Formula; Theory; Remark; Hole barrier from the first layer into the second [eV]
PbTiO3/KNb0.25Ta0.75O3 interface (substrate: Ba0.5Pb0.5TiO3(001)); an ML model of a dielectric-dependent hybrid + SOC; this method failed a lab check; 1.15
NaSbO3/LaAl0.75Y0.25O3 on LaAl0.75Y0.25O3(001); an ML model of a dielectric-dependent hybrid + SOC; this method failed a lab check; -0.88
Ag0.5K0.5TaO3/LaY0.25Al0.75O3 interface (substrate: PbSnO3(001)); an ML model of a dielectric-dependent hybrid + SOC; this method failed a lab check; 0.23
Ba0.5Ca0.5SnO3/Ba0.5Sr0.5ZrO3 on PrScO3(001); an ML model of a dielectric-dependent hybrid + SOC; this method failed a lab check; -0.25
SrTiO3/BiSc0.75Al0.25O3 interface (substrate: KNbO3(001)); an ML model of a dielectric-dependent hybrid + SOC; this method failed a lab check; -0.59
β-Al1.25In0.25Ga0.5O3/β-Al1.25In0.5Ga0.25O3 interface (substrate: β-Al0.5Ga1.5O3(010)); an ML model of a dielectric-dependent hybrid + SOC; this method failed a lab check; -0.01
SrHfO3/KTaO3 interface (substrate: KTa0.5Nb0.5O3(001)); an ML model of a dielectric-dependent hybrid + SOC; this method failed a lab check; -0.19
β-AlGaO3/β-In0.5Al0.5GaO3 interface (substrate: β-Al2O3(001)); an ML model of a dielectric-dependent hybrid + SOC; this method failed a lab check; -0.48
β-Ga1.5Al0.5O3/β-Al1.25In0.25Ga0.5O3 interface (substrate: β-Al0.25Ga1.75O3(010)); an ML model of a dielectric-dependent hybrid + SOC; this method failed a lab check; 0.21
PbSn0.75Zr0.25O3/KSb0.75Nb0.25O3 interface (substrate: La0.5Bi0.5LuO3(001)); an ML model of a dielectric-dependent hybrid + SOC; this method failed a lab check; 0.75
Ba0.5Pb0.5Ti0.75Ge0.25O3/BaSn0.25Ti0.75O3 on SrTiO3(001); an ML model of a dielectric-dependent hybrid + SOC; this method failed a lab check; 0.95
SrSnO3/SrHfO3 interface (substrate: SrHfO3(001)); an ML model of a dielectric-dependent hybrid + SOC; this method failed a lab check; -0.11
BaSnO3/BaZr0.25Ti0.75O3 on SrTiO3(001); an ML model of a dielectric-dependent hybrid + SOC; this method failed a lab check; -0.62
Bi0.5La0.5ScO3/BaSnO3 interface (substrate: PbHf0.25Sn0.75O3(001)); an ML model of a dielectric-dependent hybrid + SOC; this method failed a lab check; 1.34
β-Al0.25In0.25Ga1.5O3/β-Ga0.5Al1.5O3 interface (substrate: β-Al0.25Ga1.75O3(010)); an ML model of a dielectric-dependent hybrid + SOC; this method failed a lab check; 0.15
K0.5Na0.5Ta0.75Nb0.25O3/SrSnO3 interface (substrate: SrTiO3(001)); an ML model of a dielectric-dependent hybrid + SOC; this method failed a lab check; 0.48